compound; symmetry; theory; remark; result
AuAl2/Si(110); -; ML-r2SCAN; -; interface energy 1.07 J/m²
Sm2Co2Ga; Immm; ML-PBEsol; -; bulk modulus 97 GPa
monoclinic CaZn2Te3; #9; ML-r2SCAN+rVV10; -; mean lattice thermal conductivity with one isotope of each element at 300 K by the Boltzmann equation in r2SCAN 1.14 W/(m K)
Cu3TaSe4(100)/BaMg2Sb2(10-11); -; ML-r2SCAN+rVV10; this method failed a lab check; work of separation 0.84 J/m²